Estimates for ideal, clean interfaces

At the surrogate r2SCAN+rVV10 level, Fm-3m K2S(111) on P63/mmc WSe2(0001) shows a work of separation of 0.24 J/m².
According to surrogate r2SCAN+rVV10, Pb(001) bonded to C-terminated Ti$_3$AlC(001) (antiperovskite type) (remark: this method has passed no lab check, and failed one on pairs that react) has a work of separation of 1.58 J/m².
At the surrogate r2SCAN+rVV10 level, cubic FeNi$_3$(111) deposited on body-centered cubic K(111) shows a work of separation of 1.23 J/m².
At the surrogate r2SCAN+rVV10 level, Pm-3m PrMg(100) on F-43m NbRuSb(100) (remark: this method failed a lab check: work of separation) shows a work of separation of 2.56 J/m².